ML-r2SCAN+rVV10 predicts that 1L-ZrNCl supported on NiSi2(111) has a unrelaxed work of separation of 0.27 J/m². ML-r2SCAN+rVV10 gives 1L-InSe supported on Ru(11-20) a unrelaxed work of separation of 4.27 J/m². ML-r2SCAN+rVV10 gives monolayer PtS2 on Cd(10-10) a unrelaxed work of separation of 0.51 J/m². ML-r2SCAN+rVV10 gives 1L-SnS supported on Tl(10-10) a unrelaxed work of separation of 0.45 J/m².